## Ba2GaFe3SiGe3 (space group P-4m2)
ML-r²SCAN results
resistivity × MFP, worst axis: 95 ×10⁻¹⁶ Ω m²

## C9H15N9OCo (space group Cc)
ML-r2SCAN+rVV10 results
modulus of hydrostatic compression: 16 GPa

## CuInHfSe3 (space group Cmcm)
ML-r²SCAN results
vl: 3.12 km s⁻¹

## RbLiYCl5 (space group C2/c), at 300 K
ML-r2SCAN+rVV10 results
percentage contribution of four-phonon processes to the scattering of heat-carrying phonons: 22.2

## SrMn3O5 (space group P21/m)
ML-r2SCAN+U results
largest local spin moment inside an integration sphere: 3.86 μ_B

## Ca2SrPt3Sb4 (space group P-4m2)
ML-r²SCAN results
ε′(633 nm): 1.9

## FeLa6Pd (space group P4/mmm)
ML-r²SCAN results
free-carrier plasma energy without interband screening: 2.60 eV

## ordered Mg0.5Hg0.5S (space group Pmc21)
ML-r²SCAN results
stiffness matrix element C11: 89 GPa

## V2Ga5 in contact with GaN(000-1)
ML-r2SCAN with HSE06 band edges results
remark: this method failed a lab check
ΦBp: 2.39 eV

## FeVSi2Te6 (space group Ima2)
ML-r2SCAN+U results
Js: 0.001 T

## BaCu2Pd4 (space group Cmmm)
ML-r²SCAN results
spectral width of the hyperbolic regime: 0.000 eV

## Ba2Pt6ZnB (space group R-3m)
ML-r²SCAN results
plasma frequency along the direction where it is lowest: 2.25 eV

## Mg5Pt4Au (space group P4/mmm)
ML-r²SCAN results
free-carrier plasma energy without interband screening: 6.80 eV

## SrGa2Al3 (space group C2/m)
ML-r²SCAN results
imaginary part of the interband dielectric function at 1.25 eV: 38.4

## AgGa5Te4S4 (space group P-42m)
ML-r²SCAN results
effective hole mass along the crystallographic c axis: 5.0 m₀

## Cr2Sb (space group P4/nmm), (101) face
ML-r²SCAN results
tensile surface stress τ averaged over in-plane directions: 0.27 N/m